Q: What does ML-HSE06 + spin-orbit coupling give for GaAs0.5Sb0.5/InAs on GaAs(001) (remark: this method failed a lab check)?
A: The VBM of GaAs0.5Sb0.5 relative to InAs is 0.3 eV.

Task: estimate the ML-HSE06 + spin-orbit coupling result for the GaAs0.5625Sb0.4375/InAs0.375P0.625 heterojunction, strained to GaAs (001) (remark: this method failed a lab check).
Answer: VBM of GaAs0.5625Sb0.4375 relative to InAs0.375P0.625 0.6 eV

Task: estimate the ML-HSE06 + spin-orbit coupling result for the In0.0625Al0.9375P/MgS0.4375Se0.5625 heterojunction, strained to Hg0.5Cd0.5S (001) (remark: this method failed a lab check).
Answer: VBM of In0.0625Al0.9375P relative to MgS0.4375Se0.5625 1.4 eV

Task: estimate the ML-HSE06 + spin-orbit coupling result for the In0.5625Al0.0625Ga0.375As/AlAs0.5Sb0.5 heterojunction, strained to InP (001) (remark: this method failed a lab check).
Answer: VBM of In0.5625Al0.0625Ga0.375As relative to AlAs0.5Sb0.5 0.0 eV